# Values estimated by a neural network for real and hypothetical materials (not calculations)

ML-r2SCAN predicts that the CeGaH$_2$Tc (102) surface in Cmcm has a surface formation energy of 1.20 J m⁻². ML-r2SCAN predicts that amorphous Al$_2$O$_3$ covered by Sr$_3$Ti (remark: a learned potential made the glass; this method failed a lab check) has an effective gate work function φ$_m$,eff of 3.29 eV. ML-r²SCAN+rVV10 gives RaZr16Re6Sb4 in P4/mmm a predicted VBM–CBM gap of 0.00 eV. ML-r²SCAN+rVV10 gives amorphous La53Hf43Co4 oxide (remark: a learned potential made the glass) an E of 101 GPa. ML-PBEsol gives the zirconium gold nitride Zr₆AuN₃ in P2₁/m a ΔH$_f$ of -1.28 eV per atom. an ML model of a dielectric-dependent hybrid+SOC gives NaTa0.75Sb0.25O3/PbTiO3 on PbSnO3(001) (remark: this method failed a lab check) a conduction band step from NaTa$_{0.75}$Sb$_{0.25}$O$_3$ to PbTiO$_3$ of -0.54 eV. ML-r2SCAN gives Ti3TlN in Cmcm (remark: without LO-TO splitting) an ω$_{max}$(Γ) of 581 1/cm. ML-r²SCAN+rVV10 predicts that amorphous Al$_{0.82}$Si$_{0.18}$O$_{0.215}$N$_{0.917}$ (remark: a learned potential made the glass) has a density of 3.12 g/cm^3. ML-HSE06 predicts that a substitutional W impurity at the Nb site in ordered LiTa$_{0.75}$Nb$_{0.25}$O$_3$ in R3 (remark: further charges may be stable) has a trap level E$_t$ − E$_v$ (0/-) of 4.44 eV. ML-r²SCAN+rVV10 predicts that monolayer WSSe (S side down) on a Mo(111) electrode has an unrelaxed work of adhesion of 1.84 J m⁻². ML-r²SCAN+rVV10 predicts that monolayer MoTe2 on Mo(110) has an unrelaxed work of adhesion of 1.59 J m⁻². ML-HSE06 predicts that the B$_2$CaLi$_4$O$_6$ (010) surface in Pnnm (from the bulk band edges) has a VBM depth below vacuum of 6.59 eV. ML-HSE06 gives a substitutional N impurity at the O site in high-BaO$_5$Si$_2$ (remark: further charges may be stable) a trap level E$_t$ − E$_v$ (0/-) of 2.59 eV. ML-HSE06 gives BaBi2In4O10 in P-1 an electronic dielectric constant of 4.42. ML-r²SCAN+rVV10 gives C$_{12}$H$_8$CoCuN$_8$O$_4$ in C2/c a m$_e$* of 18.1 m₀. an ML model of a dielectric-dependent hybrid+SOC gives CaSn0.75Ti0.25O3/LaIn0.5Lu0.5O3 on LaGa0.75Sc0.25O3(001) (remark: this method failed a lab check) a valence band step from LaIn$_{0.5}$Lu$_{0.5}$O$_3$ to CaSn$_{0.75}$Ti$_{0.25}$O$_3$ of -0.96 eV.